Neural-network predictions for real and hypothetical materials.

ML-DD-RSH-CAM run on ZnC2O4 (space group P21/c), bromine substituting for oxygen (BrO) (remark: further charges may be stable) finished: (+/0) charge transition level below the CBM = 2.63 eV
ML-r2SCAN run on Ca2Cu7Al12 (space group P-3) finished: unscreened Drude ħω_p = 4.86 eV